# A fitted model's guesses for real and hypothetical materials

an ML model of a learned potential run on melt-quenched amorphous Sc0.4La0.4Si0.2O0.96N0.43 finished: density ρ = 4.85 g/cm³
an ML model of the study of adsorption in HSE06 (starting from r2SCAN's structures) run on TiRu3C4 in Pm-3m, cubic, (110) slab finished: adsorption energy E_ads of OH calculated with the HSE06 hybrid functional = -0.67 eV
ML-r2SCAN and r2SCAN+rVV10 run on SmNaS2 in R-3m, rhombohedral finished: electronic dielectric constant = 4.94
ML-r2SCAN meta-GGA run on Zn5Ta2Li10N10 in Cmme, orthorhombic finished: effective mass of a hole (m*h) = 1.33 m_0
ML-r2SCAN+rVV10 run on cubic TiN(100) on top of orthorhombic TiSi(110) (remark: this method failed a lab check) finished: ideal work of separation = 1.67 J m⁻²
an ML model of a dielectric-dependent hybrid + spin-orbit coupling run on AgNbxSb1−xO3 (x = 0.5)/AgSbO3 heterojunction, pseudomorphic on SrTiO3(001) (remark: this method failed a lab check) finished: conduction band discontinuity ΔEc (positive if higher in AgSbO3) = -2.11 eV
ML-r2SCAN meta-GGA run on Mo5Lu36SeO72 in P-1, triclinic finished: predicted energy band gap = 2.20 eV
ML-r2SCAN meta-GGA run on Y9Be2P5O28 in P-1 finished: B0 = 139 GPa